A fitted model's guesses for real and hypothetical materials (not simulated directly):

Sr4Ni2Ru in #122 by ML-r2SCAN => spectral reflectance R(λ) at 650 nm 50.7 %
TiAu6Al in #109 by ML-r2SCAN => spectral reflectance R(λ) at 650 nm 59.4 %
Zn2AgGa in #63 by ML-r2SCAN => spectral reflectance R(λ) at 650 nm 75.4 %
Sn5Ge4O in C2/m by ML-r2SCAN => spectral reflectance R(λ) at 650 nm 51.7 %
Ca2NiIr3Sb4 in P-4m2 by ML-r2SCAN => spectral reflectance R(λ) at 650 nm 52.7 %
Ba2Pt6GaSb in #38 by ML-r2SCAN => spectral reflectance R(λ) at 650 nm 54.4 %
Ba4AgSe3O12 in #229 by ML-r2SCAN => spectral reflectance R(λ) at 650 nm 9.3 %
Y3HfPt8 in #60 by ML-r2SCAN => spectral reflectance R(λ) at 650 nm 53.6 %